Approximate values from a learned model for materials that may not exist (not calculations)

When monolayer PdS2 on PtTe is calculated with ML-r2SCAN+rVV10 with HSE06 band edges (remark: this method failed a lab check), the Schottky barrier to the conduction band is 0.83 eV.
When monolayer ZrS2 on TiN(100) is calculated with ML-r2SCAN+rVV10 with HSE06 band edges (remark: this method failed a lab check), the Schottky barrier to the conduction band is 0.28 eV.
We ran ML-r2SCAN+rVV10 with HSE06 band edges on a NbSe2 contact to single-layer SnS (remark: this method failed a lab check) and found that its Schottky barrier to the conduction band is 1.87 eV.
We ran ML-r2SCAN+rVV10 with HSE06 band edges on monolayer WSi2N4 on Ga(010) (remark: this method failed a lab check) and found that its Schottky barrier to the conduction band is 1.43 eV.
We ran ML-r2SCAN+rVV10 with HSE06 band edges on a Ru(11-20) contact to single-layer GeS (remark: this method failed a lab check) and found that its Schottky barrier to the conduction band is 0.91 eV.
When monolayer HfSe2 on Bi(01-12) is calculated with ML-r2SCAN+rVV10 with HSE06 band edges (remark: this method failed a lab check), the Schottky barrier to the conduction band is 0.22 eV.
When monolayer phosphorene on Al(111) is calculated with ML-r2SCAN+rVV10 with HSE06 band edges (remark: this method failed a lab check), the Schottky barrier to the conduction band is 0.41 eV.
When a ZrSiS contact to single-layer h-BN is calculated with ML-r2SCAN+rVV10 with HSE06 band edges (remark: this method failed a lab check), the Schottky barrier to the conduction band is 3.70 eV.